Machine-learning estimates, not calculations

We ran surrogate HSE on the ($\mathrm{C_{Ga}}$ + $\mathrm{Zn_{Ga}}$) complex in monoclinic Ga$_{2}$O$_{3}$ and found that its binding energy (positive means attraction) for ($\mathrm{C_{Ga}}$-$\mathrm{Zn_{Ga}}$)[2+] from $\mathrm{C_{Ga}}$[+] + $\mathrm{Zn_{Ga}}$[+] is 0.64 eV.
When the ($\mathrm{N_{Sb}}$ + $\mathrm{Co_{i}}$) complex in zinc-blende GaSb (space group No. 216) is calculated with ML-estimated HSE, the binding energy (positive means attraction) for ($\mathrm{N_{Sb}}$-$\mathrm{Co_{i}}$)[0] from $\mathrm{N_{Sb}}$[0] + $\mathrm{Co_{i}}$[+] + e⁻ is 0.2 eV.